Neural-network predictions for real and hypothetical materials

TiO2 (Pca21), neutral O vacancy, O-rich | ML-r2SCAN | E_form: 5.13 eV
Ca2 Sc9 Sr1 (R-3m) | ML-r2SCAN | compression modulus: 39.1 GPa
SrIn2Bi (P4/mmm) | ML-r2SCAN | rigidity modulus: 16.6 GPa
AuGaS2 (Pc) | ML-r2SCAN and r2SCAN+rVV10 | high-frequency dielectric constant: 6.59
F-43m BAs(110)/Imm2 SrSi6N8(100) heterointerface | ML-r2SCAN+rVV10 with HSE06 band edges | valence band offset ΔE_v (positive if lower in SrSi6N8): 2.33 eV
Ba2 In4 Ir1 Pd1 (Amm2) | ML-r2SCAN | plasma energy ħω_p: 3.61 eV
Ir4 Rh1 Si3 Y2 (P-4m2) | ML-r2SCAN | plasma energy ħω_p: 3.05 eV
Al2 Cd1 S2 Se2 (R-3m), 300 K | ML-r2SCAN+rVV10 | k_L (no isotope scattering): 9.1 W/mK
Pt2TlSe3 in bilayer form | ML-r2SCAN+rVV10 (remark: this method failed a lab check) | W_sep: 0.478 J/m^2
Ni with Bi in solid solution (700 K) | ML-r2SCAN | grain boundary segregation free energy: -1.15 eV
film of I4/mcm Co2B(110) on Cc BiScO3(010) | ML-r2SCAN+rVV10 with HSE06 band edges (remark: this method failed a lab check) | electron injection barrier: 1.06 eV
Mg2 Ni1 Sn6 (Pmm2) | ML-r2SCAN | electrical resistivity at 300 K: 22.8 μΩ cm
K1 Li1 O7 Se2(-1 4 4) slab (P-1) | ML-r2SCAN | γ_surf: 0.21 J/m^2
IrSi on β-Ga2O3(100) | ML-r2SCAN with HSE06 band edges (remark: this method failed a lab check) | electron injection barrier: 0.47 eV
Ag1 B4 Ir2 Mo1 (C2/m) | ML-r2SCAN (remark: without LO-TO splitting) | ω_max(Γ): 783 cm⁻¹
C3 In1 Y3 (Pmma), V_{C}⁰ defect, C-rich chemical potentials | ML-r2SCAN | E_form: 1.23 eV
Er4 Os1 Ru1 (C2/c) | ML-r2SCAN | rigidity modulus: 28.6 GPa
ScIn3–AlGaAs2(110) interface | ML-r2SCAN | interface energy: 0.40 J/m^2
Cs4Rb2Ce3Ag6Se12 (C222) | ML-r2SCAN+rVV10 | conduction-band effective mass: 33 m_e
As2 Ir1 Ru1 Sr2 (P-4m2) | ML-r2SCAN | plasma energy ħω_p: 3.05 eV
Ir3Rh/a-HfO2 interface | ML-r2SCAN (remark: a learned potential made the glass) | unrelaxed W_ad: 1.81 J/m^2
amorphous Ge64Se32Nb4 | ML-r2SCAN with HSE06's shift (remark: a learned potential made the glass; this method failed a lab check) | estimated optical gap E_opt from Tauc extrapolation: 0.56 eV
crystalline Sc3Zr/a-ZrO2 interface, interfacial oxygen 4.5 nm⁻² | ML-r2SCAN (remark: a learned potential made the glass; this method failed a lab check) | Φ_m,eff: 3.43 eV
O5 Sr3 Ti1 (P4/ncc), F_{O} defect, under the most favorable growth conditions for the defect | ML-r2SCAN with HSE06 band edges (remark: further charges may be stable) | defect formation energy at mid-gap: -1.07 eV